Surrogate-model predictions for materials that may not exist

[ML-r²SCAN] a-Sc–Ti–Si–O–N (14 at.% Sc, 13.6 at.% Ti, 10.2 at.% Si, 49.1 at.% O and 13.1 at.% N) (remark: a learned potential made the glass): estimated gap with tail states = 2.42 eV
[ML-r²SCAN+rVV10] BiBr2F (Immm, #71): electron effective mass = 0.43 m_e
[ML-r²SCAN with HSE06 band edges] yttrium(III) nitride (Fm-3m, #225), substitutional Mg impurity at the Y site (MgY) (remark: further charges may be stable): transition level above valence band (0/-1) = 0.00 eV
[ML-r²SCAN] K2RhTe3O12 (C2): hole mass = 5.9 m_e
[ML-r²SCAN+rVV10] lithium aluminum hexafluoride (P2_1/c, #14): shear modulus = 40.9 GPa
[an ML model of the study of a defect (r²SCAN+rVV10, against HSE06's band edges)] ZnMg4Se5 (R3m, #160), substitutional Sn impurity at the Se site (SnSe) (remark: further charges may be stable): defect's formation energy in mid-gap, under the growth that favours it = 3.05 eV
[ML-r²SCAN with HSE06 band edges] Sc2Ge3Te2S7 (C2/c), Eu on Sc's site (remark: further charges may be stable): transition level above valence band (+1/0) = 0.16 eV
[ML-r²SCAN+rVV10] SnSmCsS4 (P2_12_12_1, #19): hole mass = 1.62 m_e
[ML-r²SCAN+rVV10 with HSE06 band edges] RbAu (110) grown on Bi2S3 (100): valence offset (film less substrate) = 1.74 eV
[ML-r²SCAN] Be2MgSe3 (Cc, #9), (100) surface: surface energy = 0.51 J/m2
[ML-r²SCAN on a learned potential's paths] Mg6Pr2Li3N7 (R-3m, #166), vacancy-mediated N self-diffusion, path: the easiest: migration barrier = 1.90 eV
[ML-r²SCAN+rVV10] InCuAg5Se4 (Cm): estimated band gap = 0.00 eV